All values below are estimates from a machine-learned model of what the named method would give, not calculations or measurements. Some random noise has been added.

Here the relaxed separation work for a film of TiAl(101) on CaZrO₃(001) (orthorhombic perovskite type) with C at an areal density of 9.8 nm^-2 at the interface (remark: this method failed a lab check: a work of adhesion's change between two substrates) is given by surrogate r2SCAN+rVV10 as about 1.4 J/m2.
The relaxed separation energy per unit area that surrogate r2SCAN assigns to a film of Sb(0001) on La₂SiO₅(100) (X1 oxyorthosilicate type) with Cl at a dose of 7.6e14 cm^-2 at the interface (remark: not checked against measurements) is 0.4 J/m2.
Next is Br substituting for Ge adjacent to interstitial Fe in zinc-blende Si$_{0.5}$Ge$_{0.5}$ (alloy in an ordered configuration), where surrogate HSE06 puts the pair binding energy for neutral pair from neutral constituents (isolated defects minus complex) at about 1.84 eV.
We consider the Ta_Ge–Fe_i pair in zincblende Si0.5Ge0.5 (an ordered alloy), for which the surrogate HSE06 binding energy of the complex for neutral pair from neutral constituents (energy cost of separating the pair) is 1.3 eV.
Surrogate r2SCAN puts the relaxed work of separation for Sn(100) deposited over 1.2e15 atoms/cm² of Ti on HfGeO₄(001) (scheelite type) (remark: not checked against measurements) at 2.43 J/m2.
Using surrogate HSE06, we find that the Eb for neutral pair from neutral constituents (energy released on pairing) for a C–Te defect pair (C_S–Te_S) in tungstenite (WS2) (P63/mmc) is about 0.4 eV.
